Values estimated by a neural network (not first-principles results):

Crystal & Space group & Method & Electron DOS effective mass [m_e] \\
\hline
InGa$_{7}$As$_{6}$P$_{2}$ & R3m & ML-DFT (r2SCAN) & 0.07 \\
Ge$_{20}$H$_{34}$N$_{2}$NiSe$_{10}$ & P-1 & ML-r²SCAN+rVV10 & 3 \\
Na$_{2}$GdAcF$_{8}$ & I-4m2 & ML-DFT (r2SCAN) & 33 \\
Rb$_{2}$MnO$_{3}$ & C2/c & ML-r²SCAN+U & 9 \\
SnV$_{6}$O$_{12}$ & P-1 & ML-r²SCAN+U & 5 \\
CaMoF$_{6}$ & R-3 & ML-r²SCAN+U & 13 \\
PbSn4O10 & P42/mnm & ML-r²SCAN+rVV10 & 0.20 \\
Ba$_{2}$NpO$_{5}$ & Immm & ML-DFT (r2SCAN) & 8 \\
C$_{12}$H$_{9}$Cl$_{5}$KN$_{3}$P$_{3}$ & P2$_{1}$/m & ML-r²SCAN+rVV10 & 6 \\
CaEuF$_{5}$ & P-4m2 & ML-DFT (r2SCAN) & 18 \\
NaLi$_{2}$MnAl$_{3}$O$_{7}$ & R3m & ML-r²SCAN+U+rVV10 & 0.5 \\
Rb$_{2}$PbO$_{2}$ & P-1 & ML-DFT (r2SCAN) & 1.1 \\